| crystal | symmetry | case | theory | surface formation energy [J/m^2] |
|---|---|---|---|---|
| Ir$_2$Zn$_3$Sn$_5$ (10$\bar{1}$) surface | P2$_1$ | - | ML-r2SCAN meta-GGA | 0.85 |
| Li$_2$NiSb (221) surface | F$\bar{4}$3m | - | ML-r2SCAN+rVV10 | 0.97 |
| RbLa$_4$InTe$_4$ (001) surface | P2/m | - | ML-r2SCAN+rVV10 | 0.42 |
| Lu$_2$SiO$_5$ (20$\bar{1}$) surface | C2/c | - | ML-r2SCAN+rVV10 | 1.42 |
| RbBaTa$_2$IO$_9$ (001) surface | Cmm2 | - | ML-r2SCAN meta-GGA | 0.56 |
| In$_2$S$_3$ (10$\bar{3}$) surface | P2$_1$/m | - | ML-r2SCAN meta-GGA | 0.26 |
| ZrRhSi$_3$ (100) surface | I4mm | - | ML-r2SCAN meta-GGA | 1.30 |
| Sr2NH2 | C2 | (100) surface | ML-r2SCAN+rVV10 | 0.46 |
| NaCu3S2 | Fmm2 | (010) surface | ML-r2SCAN meta-GGA | 0.37 |
| NiGeO3 | Cmcm | (001) surface | ML-r2SCAN meta-GGA | 1.12 |
| Y$_2$HfAs$_3$ (001) surface | I4/mmm | - | ML-r2SCAN meta-GGA | 0.68 |
| Cs$_{16}$PbHg$_7$I$_8$Br$_{24}$ (100) surface | Cm | - | ML-r2SCAN meta-GGA | 0.09 |
| Ba$_2$Ru$_3$As$_2$O$_2$ (110) surface | P4/mmm | - | ML-r2SCAN meta-GGA | 1.09 |
| LiPd$_2$Ag (110) surface | I4/mmm | - | ML-r2SCAN meta-GGA | 1.27 |
| Ti$_3$CuS (023) surface | Cmcm | - | ML-r2SCAN meta-GGA | 1.75 |
| Mg$_3$Ag$_3$SbP$_2$O$_{12}$ (0001) surface | R3m | - | ML-r2SCAN meta-GGA | 0.75 |